These calculated values have been blurred a little, so none is exact

Compound; System; Functional; Remark; Neutral-state association energy [eV]
wurtzite GaN; nearest-neighbor pair of P at a N site and a Ca_Ga substitution; approximate HSE06; Ca_Ga–P_N can rearrange into a lower defect; -0.08